Surrogate-model predictions

With ML-predicted HSE, we obtain for a pair made of substitutional C on the Ga site and substitutional Ag on the Ga site in α-GaN a binding energy (positive if they attract) (Ag_Ga(0) + C_Ga(+1) → Ag_Ga–C_Ga(+1)) of 1.27 eV.
With estimated HSE, we obtain for a pair made of a substitutional Ga dopant and a substitutional Cu dopant in diamond cubic Si (Fd-3m) a binding energy (positive if they attract) (Fermi level at mid-gap) of 0.62 eV.
Calculations on a pair made of substitutional Li on the Si site and substitutional B on the Si site in α-quartz SiO2 with ML-predicted HSE yield a binding energy (positive if they attract) (Fermi level at the valence band's top) of 1.66 eV.
Calculations on Mo on Al's site next to interstitial H in wurtzite AlN (P63mc) with ML-predicted HSE yield a binding energy (positive if they attract) (Mo_Al(+2) + H_i(+1) → Mo_Al–H_i(+3)) of -1.06 eV.
With estimated HSE, we obtain for a pair made of a substitutional Ge dopant and a substitutional Ga dopant in C (Fd-3m) a binding energy (positive if they attract) (between neutral defects) of -0.82 eV.
Calculations on a pair made of the Cl interstitial and substitutional S on the C site in 4H-SiC (P63mc) with ML-HSE yield a binding energy (positive if they attract) (S_C(+1) + Cl_i(-1) → S_C–Cl_i(0)) of 0.89 eV.
With estimated HSE, we obtain for C on N's site next to Se on N's site in Si2N2O (Cmc21) a binding energy (positive if they attract) (C_N(-1) + Se_N(+1) → C_N–Se_N(0)) of 0.99 eV.
With estimated HSE, we obtain for a pair made of substitutional P on the As site and substitutional Lu on the Ga site in zinc blende GaAs a binding energy (positive if they attract) (Lu_Ga(0) + P_As(0) → Lu_Ga–P_As(0)) of 0.12 eV.
With ML-estimated HSE, we obtain for Zr on B's site next to Zr on B's site in cubic BAs (F-43m) a binding energy (positive if they attract) (Fermi level at mid-gap) of -0.33 eV.
With estimated HSE, we obtain for Te on O's site next to interstitial H in θ-Al2O3 (C2/m) a binding energy (positive if they attract) (Fermi level at the valence band's top) of -1.21 eV.
Calculations on a pair made of substitutional Sc on the Zn site and substitutional Al on the Zn site in InGaZnO4 (P2/m) (an ordered alloy) with ML-predicted HSE yield a binding energy (positive if they attract) (between neutral defects) of -0.26 eV.
With ML-predicted HSE, we obtain for a pair made of the O interstitial and substitutional K on the Si site in beta-Si3N4 (P63/m) a binding energy (positive if they attract) (K_Si(0) + O_i(0) → K_Si–O_i(0)) of 2.04 eV.
With ML-estimated HSE, we obtain for a pair made of the C interstitial and substitutional Ba on the Hf site in HfSiO4 (I41/amd) a binding energy (positive if they attract) (between neutral defects) of 6 eV.
Calculations on a pair made of substitutional Zr on the Sc site and substitutional Ca on the Sc site in cubic Sc2O3 (Ia-3) with estimated HSE yield a binding energy (positive if they attract) (Ca_Sc(-1) + Zr_Sc(-1) → Ca_Sc–Zr_Sc(-2)) of -0.11 eV.
With ML-HSE, we obtain for a pair made of substitutional Mo on the Hf site and substitutional As on the O site in polar orthorhombic HfO2 (Pca21) a binding energy (positive if they attract) (As_O(-1) + Mo_Hf(+2) → As_O–Mo_Hf(+1)) of 1.78 eV.
Calculations on a pair made of the N interstitial and substitutional Al on the In site in bixbyite In2O3 with ML-estimated HSE yield a binding energy (positive if they attract) (between neutral defects) of 0.55 eV.